According to ML-r2SCAN meta-GGA, the germanium(110)/TaIr interface has a specific interface energy γ$_{i}$ of 1.02 J/m².
According to ML-r2SCAN meta-GGA, Nb3Os on β-Ga2O3(100) has a specific interface energy γ$_{i}$ of -0.64 J/m².
According to ML-r2SCAN meta-GGA, the Ga$_{2}$AsP(001)/VSn$_{2}$ interface has a specific interface energy γ$_{i}$ of 0.80 J/m².
At the ML-r2SCAN meta-GGA level, the aluminum nitride (10$\bar{1}$0)/CaAu$_{5}$ interface shows a specific interface energy γ$_{i}$ of 1.20 J/m².
At the ML-r2SCAN meta-GGA level, the silicon(111)/TiOs interface shows a specific interface energy γ$_{i}$ of 1.07 J/m².
At the ML-r2SCAN meta-GGA level, the aluminum phosphide (110)/Ni$_{3}$Ge interface shows a specific interface energy γ$_{i}$ of 0.99 J/m².
At the ML-r2SCAN meta-GGA level, the 6H-SiC(000$\bar{1}$)/AuCu$_{3}$ interface shows a specific interface energy γ$_{i}$ of 1.64 J/m².
At the ML-r2SCAN meta-GGA level, ScAg on InP(001) shows a specific interface energy γ$_{i}$ of -1.23 J/m².
At the ML-r2SCAN meta-GGA level, ErSi on InAlAs2(001) shows a specific interface energy γ$_{i}$ of -0.24 J/m².
At the ML-r2SCAN meta-GGA level, the silicon(100)/tantalum trialuminide interface, with Pt segregated at the interface shows a specific interface energy γ$_{i}$ of 0.73 J/m².
At the ML-r2SCAN meta-GGA level, the 3C-SiC(100)/Pt$_{2}$Ge interface shows a specific interface energy γ$_{i}$ of 0.36 J/m².
At the ML-r2SCAN meta-GGA level, the gallium arsenide (110)/Pd$_{2}$Ga interface shows a specific interface energy γ$_{i}$ of 0.90 J/m².
According to ML-r2SCAN meta-GGA, Cr3Si on c-BN(001) has a specific interface energy γ$_{i}$ of 4.44 J/m².
At the ML-r2SCAN meta-GGA level, the O-terminated diamond(110)/hafnium interface shows a specific interface energy γ$_{i}$ of -4.92 J/m².
At the ML-r2SCAN meta-GGA level, Ti2N on Ge(111) shows a specific interface energy γ$_{i}$ of 1.03 J/m².
At the ML-r2SCAN meta-GGA level, the O-terminated diamond(100)/ScPd$_{2}$Ga interface shows a specific interface energy γ$_{i}$ of -4.30 J/m².
At the ML-r2SCAN meta-GGA level, RhSi on AlP(110) shows a specific interface energy γ$_{i}$ of 1.35 J/m².
According to ML-r2SCAN meta-GGA, the β-Ga$_{2}$O$_{3}$(001)/TiPt$_{3}$ interface has a specific interface energy γ$_{i}$ of 0.82 J/m².
According to ML-r2SCAN meta-GGA, the c-BN(001)/HfRh$_{3}$ interface has a specific interface energy γ$_{i}$ of 3.80 J/m².
At the ML-r2SCAN meta-GGA level, ZrVSi on 4H-SiC(000-1) shows a specific interface energy γ$_{i}$ of 1.78 J/m².
According to ML-r2SCAN meta-GGA, the zinc oxide (0001)/antimony interface has a specific interface energy γ$_{i}$ of 0.91 J/m².
At the ML-r2SCAN meta-GGA level, the aluminum phosphide (110)/AuGa$_{2}$ interface shows a specific interface energy γ$_{i}$ of 0.89 J/m².
At the ML-r2SCAN meta-GGA level, the In$_{2}$AsP(001)/titanium monosilicide interface shows a specific interface energy γ$_{i}$ of 0.60 J/m².
At the ML-r2SCAN meta-GGA level, the silicon(110)/Pd$_{3}$Sn interface shows a specific interface energy γ$_{i}$ of -0.09 J/m².